Rough figures, taken from calculations and perturbed at random

compound  system  functional  remark  charge-state transition level (+6/+5) referenced to the VBM [eV]
m-hafnium(IV) oxide  defect pair of a lithium interstitial and a nitrogen substitutional on oxygen (Li_i–N_O)  approximate hybrid DFT (HSE06)  N_O–Li_i(+6) may not be converged; N_O–Li_i(+5) may not be converged  0.76